At the ML-r2SCAN level, the (11̄0) surface plane of C₁₄H₁₇NO (P1̄) shows a specific surface energy of 0.05 J m⁻².
According to ML-r2SCAN, the (001) surface plane of manganese rhodium lead oxide (Mn₃Rh₂₁Pb₈O₄₈) (I4/m) has a specific surface energy of 1.18 J m⁻².
According to ML-r2SCAN, the (100) surface of ZrNbWN5 (P4/mmm) has a specific surface energy of 0.84 J m⁻².
At the ML-r2SCAN level, the (011̄2) surface plane of RuNiCd₂Ti₄Ta₃Li₆ (R3) shows a specific surface energy of 1.38 J m⁻².